Estimates, from a fitted model

compound | ML-estimated thermal conductivity k [W/mK]
TmPO: 4.42
La0.01Sr1.99Nb2O7: 1.35
NdZn2Sb2: 12.7
Rb6B5As7: 2.58
Bi1.6In0.4Se3: 0.56
La8Sb5Si3: 1.65
KTaN2 [Fd-3m]: 6.1
Be(InS2)2: 3.09
Pr2MgPtO6 [P21/c]: 3.23
Li2GdYF8: 3.73
CrTe3Bi: 1.07
CuSb: 36.8
CrGeS3: 3.58
YbNdSiTe6: 0.90
Zr1.12Pt0.98Sb0.855Al0.045: 3.16
ZnAsGeP: 9.7
As2Ca0.83Co1.9Sr0.17: 14.0
Zr0.67Ti0.33CoP: 7.1
Rb3AgGe3Se8 [P4/nbm]: 0.50
Rb3MnF5: 1.35
RhBr3: 1.96
NbReP: 11.4
ZrH2SeO6: 2.70
RbSi0.9Ge0.1: 0.69